# Approximate values from a learned model for known or invented materials (not calculations)

ML-r²SCAN gives TaZnO3Cl in P-1 a mean sound speed of 2.5 km/s.
ML-r²SCAN gives Sc3Zr5Ba3SeS2 in P1 a mean sound speed of 2.6 km/s.
ML-r²SCAN predicts that Mn2TaSb in Ama2 has a mean sound speed of 2.7 km/s.
ML-r²SCAN predicts that NbAgS2 in P6_3/mmc has a mean sound speed of 2.8 km/s.
ML-r²SCAN gives Cu3Rh2Ga2 in R-3m a mean sound speed of 2.4 km/s.
ML-r²SCAN gives MgIn2SnS6 in R3 a mean sound speed of 3.0 km/s.
ML-r²SCAN predicts that Sc6ZnCr12In2Pd3 in Pm has a mean sound speed of 3.2 km/s.
ML-r2SCAN+rVV10 gives GdTeS in Cmcm a mean sound speed of 2.2 km/s.